Formula  Space group  Method  Effective mass (holes) [m_0]
Ag3SiP7  P21/m  ML-r²SCAN+rVV10  0.52
Na2HgSiSeS3  Cm  ML-r²SCAN  1.27
Sr3Fe3NbTi2O14  P321  ML-r²SCAN+U  4.6
Sr6Rh2AsBr3  C2/m  ML-r²SCAN+rVV10  3.5